ML estimates for real and hypothetical materials (not first-principles results)

We ran ML-DFT-r2SCAN on Ca2YPt4As3 [P-4m2] and found that its daylight through a 10 nm film is 34.9 %.
When NbPd2Se6 [P21/m] is calculated with ML-r2SCAN+rVV10, the daylight through a 10 nm film is 28.9 %.
We ran ML-DFT-r2SCAN on NiSi3Th2 [Fmmm] and found that its daylight through a 10 nm film is 23.3 %.
When Ag2Au5Si2 [P-1] is calculated with ML-DFT-r2SCAN, the daylight through a 10 nm film is 22.7 %.